Formula, Theory, Remark, Hole barrier [eV]
P63/mmc NiSb(0001) on Fm-3m RbI(100), ML-r²SCAN+rVV10 with HSE06 band edges, this method failed a lab check, 3.11